ML-r2SCAN predicts that the (10-10) surface of BaIn2P2 in P63/mmc has an adsorption energy of HCOO by r2SCAN of -2.18 eV.
ML-RPBE predicts that the (321) facet of tetragonal Sr2La4P3O2 in I4/mmm has an adsorption energy of OH by RPBE of -2.35 eV.
an ML model of the study of adsorption in HSE06+D4 (starting from r²SCAN's structures) predicts that the (01-18) facet of rhombohedral PrTiS2 in R-3m has an adsorption energy of N by HSE06+D4 of -0.62 eV.
an ML model of the study of adsorption in HSE06 (starting from r²SCAN+rVV10's structures) predicts that the (130) facet of orthorhombic Sr3MgPt3 in Cmcm has an adsorption energy of S by HSE06 of -2.34 eV.
ML-r2SCAN gives the (211) facet of cubic Ti4C3 in Pm-3m an adsorption energy of OH by r2SCAN of -2.76 eV.
ML-r2SCAN gives the (110) facet of orthorhombic BAl2As3 in Cmc21 an adsorption energy of Cl by r2SCAN of -0.83 eV.
an ML model of the study of adsorption in HSE06+D4 (starting from r²SCAN's structures) predicts that the (111) facet of orthorhombic YBi2 in Cmcm has an adsorption energy of CO by HSE06+D4 of -0.83 eV.
an ML model of the study of adsorption in HSE06+D4 (starting from r²SCAN+rVV10's structures) predicts that the (10-11) facet of trigonal LiSrAlSb2 in P3m1 has an adsorption energy of H by HSE06+D4 of 0.26 eV.
ML-RPBE predicts that the (100) facet of cubic TaSiTe in P213 has an adsorption energy of H by RPBE of -0.16 eV.
an ML model of the study of adsorption in HSE06+D4 (starting from r²SCAN's structures) gives the (110) facet of orthorhombic VNiC2 in Amm2 an adsorption energy of H by HSE06+D4 of -0.95 eV.
ML-RPBE gives the (0001) surface of SrCa3Si3Mo2O15 in P3 an adsorption energy of CH3 by RPBE of 0.70 eV.
ML-r2SCAN gives the (0001) facet of rhombohedral Ba3La3Al2Ga2 in R-3m an adsorption energy of F by r2SCAN of -2.81 eV.
an ML model of the study of adsorption in HSE06 (starting from r²SCAN's structures) gives the (0001) facet of rhombohedral CuGeTe in R-3m an adsorption energy of H by HSE06 of 0.78 eV.
an ML model of the study of adsorption in HSE06+D4 (starting from r²SCAN's structures) gives the (103) facet of tetragonal NdFe2Bi2 in I4/mmm an adsorption energy of S by HSE06+D4 of -1.45 eV.
an ML model of the study of adsorption in HSE06+D4 (starting from r²SCAN's structures) gives the (313) facet of orthorhombic Ni3Pt13Co2 in Cmmm an adsorption energy of CO by HSE06+D4 of -1.98 eV.
ML-r2SCAN predicts that the (103) facet of tetragonal MnCo2Ir in I-4m2 has an adsorption energy of C by r2SCAN of 1.70 eV.
ML-RPBE gives the (20-1) facet of monoclinic ScTa5N5 in C2/m an adsorption energy of O by RPBE of -1.51 eV.
ML-r2SCAN predicts that the (210) facet of triclinic C11H11BrO2S in P-1 has an adsorption energy of H by r2SCAN of 0.68 eV.
ML-r2SCAN predicts that the (10-1) facet of monoclinic ZrNb3Rh6 in P21/m has an adsorption energy of CH3 by r2SCAN of -0.09 eV.
ML-RPBE gives the (001) facet of tetragonal WSb in P4/nmm an adsorption energy of CO by RPBE of -0.03 eV.
ML-r2SCAN predicts that the (01-18) surface of Hf4B3N in R-3m has an adsorption energy of H by r2SCAN of -1.26 eV.
ML-RPBE predicts that the (114) facet of tetragonal Ta4CuAg2 in I4/mmm has an adsorption energy of CO by RPBE of -2.23 eV.
an ML model of the study of adsorption in HSE06 (starting from r²SCAN's structures) predicts that the (2-10) facet of triclinic NbVO5 in P-1 has an adsorption energy of H by HSE06 of -0.85 eV.
an ML model of the study of adsorption in HSE06+D4 (starting from r²SCAN's structures) predicts that the (110) facet of tetragonal Ag16Ga7AlB8S32 in I-4 has an adsorption energy of O by HSE06+D4 of 1.22 eV.